Surrogate-model predictions

rhombohedral RbSmS2 (10-11)/trigonal CaMg2As2 (10-11) by estimated r2SCAN+rVV10 → work of interfacial separation 0.69 J/m^2
CsCl-type LiTl (110)/tetragonal AgLaOS (001) by estimated r2SCAN+rVV10 (remark: this method failed a lab check: work of separation) → work of interfacial separation 1.67 J/m^2
cubic MgAg (111)/hexagonal PbI2 (0001) by estimated r2SCAN+rVV10 (remark: this method failed a lab check: work of separation) → work of interfacial separation 0.33 J/m^2
F-43m GaP(110) on Pbca HfO2(010) by estimated r2SCAN+rVV10 → work of interfacial separation 1.43 J/m^2